{"formula": "monoclinic IrPd4Al5", "sg": "No. 8", "xc": "ML-r²SCAN", "cohesive energy [eV atom⁻¹]": 5.06}